compound; functional; remark; Vth change [V]
a-SiO₂/(Ag,Ti)O_x/a-HfO₂ (Ag:Ti = 50:50 in the interlayer); ML-DFT (r2SCAN); "a learned potential made the glass; this method failed a lab check; the HfO2 is largely crystalline"; -0.639
a-SiO₂/(Al,Ta)O_x/a-HfO₂ (Al:Ta = 50:50 in the interlayer); ML-DFT (r2SCAN); "a learned potential made the glass; this method failed a lab check; the HfO2 is largely crystalline"; 0.065
a-SiO₂/(Dy,Li)O_x/a-HfO₂ (Dy:Li = 50:50 in the interlayer); ML-DFT (r2SCAN); "a learned potential made the glass; this method failed a lab check; the HfO2 is largely crystalline"; -0.677
a-SiO₂/(Pa,Ho)O_x/a-HfO₂ (Pa:Ho = 75:25 in the interlayer); ML-DFT (r2SCAN); "a learned potential made the glass; this method failed a lab check; the HfO2 is largely crystalline"; -0.149